Surrogate-model predictions

cubic Pd3Sn (100) on tetragonal Zr3Te (100) was studied in surrogate r2SCAN+rVV10, where its work of separation equals 3.63 J/m². monoclinic Sr2Ru3O10 (100) on α-Ta (110) was studied in surrogate r2SCAN+rVV10, where its work of separation equals 4.1 J/m². monoclinic NbTe2 (20-1) on cubic YH2 (111) was studied in surrogate r2SCAN+rVV10, where its work of separation equals 1.5 J/m². Within surrogate r2SCAN+rVV10, cubic Fe (110) on cubic AgBr (100) (remark: this method failed a lab check: work of separation) is found to have a work of separation of 1.37 J/m². Within surrogate r2SCAN+rVV10, tetragonal Ta3B2 (110) on orthorhombic V3B4 (001) is found to have a work of separation of 5.19 J/m². cubic TbNiSb (110) on monoclinic LaTaO4 (001) was studied in surrogate r2SCAN+rVV10, where its work of separation equals 1.13 J/m². Within surrogate r2SCAN+rVV10, Pm-3m ScAl3(100) on Fm-3m TbAs(100) is found to have a work of separation of 1.79 J/m². Within surrogate r2SCAN+rVV10, cubic RhSi (100) on marcasite-type OsSb2 (101) (remark: this method failed a lab check: work of separation) is found to have a work of separation of 2.35 J/m². Within surrogate r2SCAN+rVV10, AlB2-type YSi2 (11-20) on cubic FeRh (100) is found to have a work of separation of 3.1 J/m². Within surrogate r2SCAN+rVV10, tetragonal LaOF (001) on orthorhombic LaOS (201) is found to have a work of separation of 1.32 J/m². Within surrogate r2SCAN+rVV10, tetragonal MoO2 (100) on cubic LaMg (100) is found to have a work of separation of 2.95 J/m². Within surrogate r2SCAN+rVV10, L21 Co2FeAl (110) on Ruddlesden-Popper Ca3Ti2O7 (100) (remark: this method failed a lab check: work of separation) is found to have a work of separation of 0.79 J/m². Within surrogate r2SCAN+rVV10, monoclinic NbSb2 (10-1) on cubic Nb3Ge (100) is found to have a work of separation of 2.57 J/m². Within surrogate r2SCAN+rVV10, orthorhombic ScGe (001) on tetragonal RbAgO (110) (remark: this method failed a lab check: work of separation) is found to have a work of separation of 1.32 J/m². P63/mmc Ti2InN(0001) on Im-3m Fe(111) was studied in surrogate r2SCAN+rVV10, where its work of separation equals 4.55 J/m². Within surrogate r2SCAN+rVV10, monoclinic Ni3Sn4 (001) on cubic RhSi (100) is found to have a work of separation of 2.19 J/m².